Q: What does ML-r2SCAN on a learned potential's paths give for Vac_Ni migration in Ni20Zn3As6 (#225) (path: the easiest)?
A: The migration barrier is 0.83 eV.

Q: What does ML-r2SCAN on a learned potential's paths give for Vac_O migration in Sr2AgMoO6 (#14) (ion charge: -2, path: the easiest)?
A: The migration barrier is 0.67 eV.